Machine-learning estimates for materials that may not exist (not first-principles results).

ML-r2SCAN meta-GGA run on (221) orthorhombic FrNiO₂ surface [Cmce] finished: surface energy σ = 0.31 J/m^2
ML-r2SCAN meta-GGA run on (10-2) monoclinic O₉P₃Y surface [P2₁/m] finished: surface energy σ = 0.70 J/m^2
ML-r²SCAN+rVV10 run on (10-14) rhombohedral As₂PTe₄ surface [R-3m] finished: surface energy σ = 0.24 J/m^2
ML-r2SCAN meta-GGA run on (11-20) hexagonal Ag₈S₉ surface [P6₁22] finished: surface energy σ = 0.26 J/m^2
ML-r²SCAN+rVV10 run on (010) orthorhombic Pb₃S₇Sc₄Sn surface [Ama2] finished: surface energy σ = 0.47 J/m^2
ML-r²SCAN+U run on (010) monoclinic Al₃O₆Ti surface [P2/c] finished: surface energy σ = 1.66 J/m^2
ML-r²SCAN+rVV10 run on (111) cubic Ru₂SbSc surface [Fm-3m] finished: surface energy σ = 2.53 J/m^2
ML-r2SCAN meta-GGA run on (010) orthorhombic C₄O₄Ru surface [Ibam] finished: surface energy σ = 0.12 J/m^2
ML-r2SCAN meta-GGA run on Mo2OsIrN [Pmma], (101) surface finished: surface energy σ = 2.95 J/m^2
ML-r²SCAN+rVV10 run on (0001) hexagonal As₃₂Cd₇HfIn₁₆Sn₈ surface [P6₃/m] finished: surface energy σ = 0.74 J/m^2
ML-r2SCAN meta-GGA run on (010) orthorhombic Sc₄SnZn₃ surface [Pmm2] finished: surface energy σ = 1.26 J/m^2
ML-r²SCAN+rVV10 run on (01-12) rhombohedral OSb₃Zr₆ surface [R3] finished: surface energy σ = 1.48 J/m^2